Estimates, from a fitted model

Columns: ML-estimated band gap [eV]; ML-estimated temperature of fusion [K]; ML-estimated high-frequency dielectric constant; ML-estimated enthalpy of formation from the elements [eV/atom]
BaGa2SnTe6 = 0.87, 1000, 9, -0.70
InN0.9Sb0.1 = 0.59, 1400, 8, -0.05
CsAg = 2.31, 580, 5.8, 0.00
Ge4P3.76Bi0.24Ru (#1) = 1.25, 1200, 16, -0.29
Dy6MgSi1.5Ge0.5Se14 = 1.95, 1500, 7.1, -1.62
CsLuZr2O6 = 4.75, 2400, 4.1, -3.55
LiCrSe0.1S1.9 = 1.43, 1500, 7.8, -1.18
CuSbPbS1.76Se1.24 (Pmn21) = 1.09, 850, 11, -0.37
Cd2.9Mg0.1Sb2 = 0.41, 760, 19, -0.10
Ru0.9Ta0.1O2 = 0.60, 1700, 13, -1.30
Ag0.78Ge0.3Ga0.7Se2 = 1.88, 1000, 7.1, -0.47
Al3Cd4GdO10 = 3.70, 1700, 3.7, -2.52
Na0.8Li0.2ScTe2 = 1.29, 1400, 7.9, -1.35
K3S11Nb2As = 2.06, 920, 5.0, -0.91
Zr0.87Sc0.13O1.9259 = 5.24, 2400, 4.8, -3.79
SrAl2S4 (#140) = 4.93, 1500, 4.4, -1.75
Rb3Ag9(PSe4)4 = 1.98, 880, 6.1, -0.40
B7H8Se2 = 4.33, 440, 3.3, -0.13
Sr2.5Ba0.5Ir2O7 = 0.20, 1800, 8, -2.09
Ti0.25Sn0.75O2 = 3.61, 1900, 4.5, -2.27
YCu0.7Zn0.3OSe = 2.39, 1700, 6.5, -2.22
Ba0.15Pb0.85Te0.5Se0.35S0.15 = 0.57, 1100, 18, -0.66
AgSbO2 = 2.56, 940, 5.4, -0.99
CeTaW2O8 = 1.14, 2000, 6.5, -2.75
Ge0.97Sn0.03S = 1.56, 860, 11, -0.35
NaTa3Os2O12 = 1.25, 1600, 6.4, -2.30
ClMnO3 = 2.99, 520, 3.6, -1.10
Rb2CuCl2Br1.6I0.4 (#64) = 1.71, 660, 3.3, -1.52
Na3Eu0.03Lu0.97O3 = 4.35, 1500, 2.9, -2.44
K4Sn5S12 (#2) = 2.12, 970, 5.0, -0.86
Pb0.25Mn0.75S = 1.77, 1400, 8, -0.85
LiBiSe2 = 0.21, 1100, 13, -0.73